Estimates, from a fitted model

Columns: ML-estimated indentation hardness [GPa]; ML-estimated shear modulus [GPa]; ML-estimated Debye temperature θ_D [K]
CoAsNi: 3.03 52 330
Sc$_5$P$_3$: 7.4 56 460
SrAl$_{0.74}$Ga$_{0.26}$Ge: 3.67 35.5 280
GdS6N9: 1.89 10.2 230
Li$_{0.03}$Zn$_{1.97}$Ge$_{0.9}$Sn$_{0.1}$: 4.13 35.0 310
In$_2$SiO$_5$: 7.3 62 460
Nb$_{0.49}$Mn$_{2.51}$: 7.2 80 420
ZrMnFeNi: 5.5 60 360
LiIn$_{0.2}$Ga$_{0.8}$: 2.77 26.8 310
Eu$_{0.4}$Ca$_{4.6}$Si$_3$: 3.19 28.8 340
V$_{2.29}$Cr$_{0.297}$Y$_{0.003}$Ti$_{0.41}$O$_5$ (C2/c): 11.9 78 580
Y6MgAl7Co2Ge4: 6.8 62 410
TaGeCo$_2$: 9.0 78 330
Ti0.36Mn2.64: 7.0 78 450
Tb$_2$Os$_5$Co$_5$: 7.5 65 270
Al$_4$FeTbGe$_2$: 4.88 56 410